Approximate values: calculated results with some random noise added.

[approximate r²SCAN] The solute-vacancy binding energy (positive if they attract) for the Ti–vacancy pair moving on the Mo sublattice in bcc molybdenum is about -0.1 eV.
The energy relative to the main interface site (in place of Si, in the interior of Si) obtained with approximate HSE06 for As_Ge or As_Si at the Si0.5Ge0.5/Si(110) interface (1.19 x 10^14 cm^-2) (remark: the alloy is an ordered stand-in) is about 0.00 eV.
Approximate HSE06 predicts the segregation energy (from the interior of GaAs) for sulfur substituted for arsenic at the interface of Al0.5Ga0.5As grown on GaAs(001) (1.56 x 10^14 cm^-2) to be about -0.1 eV.
Next is the P–vacancy pair moving on the N sublattice in β-silicon nitride (1+ charge state) (remark: At the highest saddle the closed shell isn't the lowest electronic state), where approximate r²SCAN puts the upper bound on the migration barrier (in all three dimensions) at about 5.0 eV.
The value we adopt for the approximate HSE06 migration barrier (within the (0 0 1) plane) of interstitial Zn diffusion in wurtzite beryllium oxide (2+ charge state) is 1.12 eV.
With exchange and correlation described by approximate HSE06, the binding energy (positive if they attract) (Fermi level at mid-gap) for Nb on Zr's site next to Y on Zr's site in monoclinic ZrO2 (P21/c) is about 0.2 eV.
For reference, the approximate r²SCAN shift of the band offsets (Al0.25Ga0.75As less GaAs) for antimony substituted for arsenic at the interface of Al0.25Ga0.75As grown on GaAs(001) (1.56 x 10^14 cm^-2) is about 0.0 eV.
